These calculated values have been blurred a little, so none is exact.

The minimum computed energy of the pair at 4.3 Å relative to the pair at its shortest separation (total charge +1) for the N–vacancy complex (N_O–Vac_O) in monoclinic O₂Zr, according to approximate DFT (r2SCAN), is about 0.35 eV.
What does approximate hybrid DFT (HSE06) give for the binding energy Eb for neutral defects (positive = bound) of the C–Si complex (C_As–Si_In) in CuAu-type In₀.₅Ga₀.₅As (ordered alloy structure) (remark: C_As–Si_In(0) can rearrange into a lower defect)? about 0.87 eV.
If you need the valence band offset ΔEv (positive if lower in Al₀.₂₅Ga₀.₇₅As₀.₅P₀.₅) for the InₓGa₁₋ₓP (x = 0.5625)–Al₀.₂₅Ga₀.₇₅As₀.₅P₀.₅ heterointerface, strained to GaAs (001), approximate HSE06 + spin-orbit coupling gives -0.29 eV.
The approximate hybrid DFT (HSE06) data give the binding energy Eb for neutral defects (positive = bound) for La on Zr's site next to interstitial F in monoclinic ZrO2 (P21/c) (remark: the host may rearrange around La_Zr–F_i(0); the host may rearrange around F_i(0); F_i can rearrange into a lower defect) as 2.60 eV.
The approximate DFT (r2SCAN) value of the energy of the highest-lying transition state in which the impurity atom moves for S migration by the vacancy mechanism in BeO (P63mc, wurtzite, on O's site, paired with a vacancy of O, charge +2) is about 1.2 eV.
The approximate hybrid DFT (HSE06) (1+/1−) transition level below the conduction band for the Ge–vacancy complex (Ge_Y–Vac_O) in C-type O₃Y₂ is about 1.15 eV.
Turning to Mn substituting for Ga or In at the In₀.₅Ga₀.₅As/InP(001) interface (sheet concentration of 1.43×10¹⁴ atoms/cm²), the approximate DFT (r2SCAN) interfacial segregation energy relative to bulk In₀.₅Ga₀.₅As amounts to 0.1 eV.
The binding energy Eb for (F_O–Hᵢ)¹⁻ formed from F_O⁰ + Hᵢ¹⁻ (positive = bound) that approximate hybrid DFT (HSE06) assigns to the F–H complex (F_O–Hᵢ) in zircon-type O₄SiZr is 1.13 eV.
When the F–H complex (F_O–Hᵢ) in rutile O₂Sn (#136) is treated with approximate hybrid DFT (HSE06), the binding energy Eb for neutral defects (positive = bound) is -0.15 eV.
For reference, the approximate DFT (r2SCAN) interfacial segregation energy relative to bulk InP for Fe substituting for Ga or In at the In₀.₅Ga₀.₅As/InP(001) interface (sheet concentration of 1.43×10¹⁴ atoms/cm²) is about -0.09 eV.
For diffusion of interstitial He in Cu (#225, fcc), the 3D migration energy barrier Em expected from approximate DFT (r2SCAN) is 0.21 eV.
